Machine-learning estimates, not calculations

CaF2(110) (Fm-3m) with a CuAlO2(01-12) (R-3m) overlayer; ML-r2SCAN+rVV10; W_sep 0.77 J/m^2
Cs2TeCl6(100) (Fm-3m) with a Ti2GaC(0001) (P63/mmc) overlayer; ML-r2SCAN+rVV10 (remark: this method failed a lab check: work of separation); W_sep 0.75 J/m^2
Cu2CdSnTe4(101) (I-42m) with a TiSe2(0001) (P-3m1) overlayer; ML-r2SCAN+rVV10 (remark: this method failed a lab check: work of separation); W_sep 0.27 J/m^2
P6/mmm LaCu2(0001) on R-3m PtCoO2(0001); ML-r2SCAN+rVV10; W_sep 4.87 J/m^2